Within ML-r2SCAN with HSE06 band edges, the Ca_i defect in rhombohedral Sr3CaPtO6 (R-3c) (remark: further charges may be stable) is found to have a (-1/0) level relative to the valence band maximum of 2.9 eV.

The Pb_As defect in tetragonal MgAs2 (I4_122) was studied in ML-r2SCAN with HSE06 band edges (remark: further charges may be stable), where its (-1/0) level relative to the valence band maximum equals 0.7 eV.

The Va_F defect in hexagonal YSiO3F (P-62c) was studied in ML-HSE06 hybrid DFT (remark: further charges may be stable), where its (-1/0) level relative to the valence band maximum equals 6.1 eV.

C on P's site in Sr2ZnBiP (P21/m) was studied in ML-r2SCAN+rVV10 with HSE06 band edges (remark: further charges may be stable), where its (-1/0) level relative to the valence band maximum equals 0.1 eV.

Within ML-r2SCAN+rVV10 with HSE06 band edges, P on S's site in BaS3 (P-421m) (remark: further charges may be stable) is found to have a (-1/0) level relative to the valence band maximum of 1.1 eV.

The Va_O defect in monoclinic LaAl7O12 (C2/c) was studied in ML-HSE06 hybrid DFT (remark: further charges may be stable), where its (-1/0) level relative to the valence band maximum equals 6.0 eV.

The Va_O defect in tetragonal zirconium orthogermanate (I4_1/amd) was studied in ML-r2SCAN meta-GGA (remark: further charges may be stable), where its (-1/0) level relative to the valence band maximum equals 5.1 eV.

Y on Mo's site in Y2MoO6 (P42/mnm) was studied in ML-HSE06 hybrid DFT (remark: further charges may be stable), where its (-1/0) level relative to the valence band maximum equals 0.9 eV.

The Va_Co defect in tetragonal ZnCoAlO4 (P4_122) was studied in ML-r2SCAN with HSE06 band edges (remark: further charges may be stable), where its (-1/0) level relative to the valence band maximum equals 1.6 eV.

The Va_As defect in tetragonal MgCdSn2As4 (I-4) was studied in ML-DD-RSH-CAM (remark: further charges may be stable), where its (-1/0) level relative to the valence band maximum equals 0.7 eV.

Within ML-r2SCAN with HSE06 band edges, the C_N defect in tetragonal MgHfN2 (I4_1/amd) (remark: further charges may be stable) is found to have a (-1/0) level relative to the valence band maximum of 0.6 eV.

Within ML-r2SCAN with HSE06 band edges, the S_N defect in trigonal YSc2N3 (P-3m1) (remark: further charges may be stable) is found to have a (-1/0) level relative to the valence band maximum of 1.3 eV.

The Rh_Ga defect in triclinic Bi25GaO39 (P1) was studied in ML-HSE06 hybrid DFT (remark: further charges may be stable), where its (-1/0) level relative to the valence band maximum equals 2.3 eV.

Within ML-HSE06 hybrid DFT, the K_Ba defect in orthorhombic barium sulphate (Pnma) (remark: further charges may be stable) is found to have a (-1/0) level relative to the valence band maximum of 0.6 eV.

Within ML-r2SCAN+rVV10 with HSE06 band edges, the Se_Bi defect in rhombohedral Bi2Te2Se (R-3m) (remark: further charges may be stable) is found to have a (-1/0) level relative to the valence band maximum of 0.4 eV.

Within ML-HSE06 hybrid DFT, the Mg_Te defect in cubic Sr2MgTeO6 (Fm-3m) (remark: further charges may be stable) is found to have a (-1/0) level relative to the valence band maximum of 1.1 eV.

The Pt_Be defect in tetragonal Cu2BeSiTe4 (I-42m) was studied in ML-HSE06 hybrid DFT (remark: further charges may be stable), where its (-1/0) level relative to the valence band maximum equals 0.4 eV.

The Va_B defect in rhombohedral KZn2(BO3)Br2 (R32) was studied in ML-HSE06 hybrid DFT (remark: further charges may be stable), where its (-1/0) level relative to the valence band maximum equals 2.3 eV.

The Li_Ca defect in monoclinic Ca4Ge2O7F2 (P2_1/c) was studied in ML-r2SCAN with HSE06 band edges (remark: further charges may be stable), where its (-1/0) level relative to the valence band maximum equals 1.6 eV.

Interstitial H in La2CdBiP (P21/m) was studied in ML-r2SCAN+rVV10 with HSE06 band edges (remark: further charges may be stable), where its (-1/0) level relative to the valence band maximum equals 0.3 eV.

The B_Ge defect in monoclinic ordered Ge0.3125Si0.6875 (Cm) was studied in ML-r2SCAN with HSE06 band edges (remark: further charges may be stable), where its (-1/0) level relative to the valence band maximum equals 0.0 eV.

The Li_Ca defect in monoclinic CaAgSbTe3 (P2_1/m) was studied in ML-HSE06 hybrid DFT (remark: further charges may be stable), where its (-1/0) level relative to the valence band maximum equals 0.0 eV.

The Va_S defect in monoclinic Pr3YCu4S8 (P2_1) was studied in ML-HSE06 hybrid DFT (remark: further charges may be stable; 4f levels left out), where its (-1/0) level relative to the valence band maximum equals 2.0 eV.

The Si_V defect in monoclinic silver vanadium trioxide (Cm) was studied in ML-r2SCAN with HSE06 band edges (remark: further charges may be stable), where its (-1/0) level relative to the valence band maximum equals 0.9 eV.

The O_Cl defect in orthorhombic beryllium dichloride (Ibam) was studied in ML-r2SCAN+rVV10 with HSE06 band edges (remark: further charges may be stable), where its (-1/0) level relative to the valence band maximum equals 2.6 eV.

S on N's site in C6H8N4S (C2/c) was studied in ML-DD-RSH-CAM (remark: further charges may be stable), where its (-1/0) level relative to the valence band maximum equals 4.2 eV.

Within ML-r2SCAN with HSE06 band edges, the Ga_Si defect in monoclinic Cu2MgSiSe3S (Cm) (remark: further charges may be stable) is found to have a (-1/0) level relative to the valence band maximum of 0.1 eV.

Within ML-r2SCAN+rVV10 with HSE06 band edges, the Li_Se defect in monoclinic Li2ZrSe3 (C2/m) (remark: further charges may be stable) is found to have a (-1/0) level relative to the valence band maximum of 1.8 eV.

The C_N defect in cubic aluminium nitride (F-43m) was studied in ML-r2SCAN with HSE06 band edges (remark: further charges may be stable), where its (-1/0) level relative to the valence band maximum equals 2.1 eV.

The Zn_Mg defect in orthorhombic Ba2MgBiSb (Cmc2_1) was studied in ML-r2SCAN+rVV10 with HSE06 band edges (remark: further charges may be stable), where its (-1/0) level relative to the valence band maximum equals 1.2 eV.

The K_Ba defect in orthorhombic Ba2Ge (Pnma) was studied in ML-HSE06 hybrid DFT (remark: further charges may be stable), where its (-1/0) level relative to the valence band maximum equals 0.0 eV.

The Sb_Ge defect in monoclinic SrGa2Ge2O8 (P2_1/c) was studied in ML-r2SCAN with HSE06 band edges (remark: further charges may be stable), where its (-1/0) level relative to the valence band maximum equals 3.8 eV.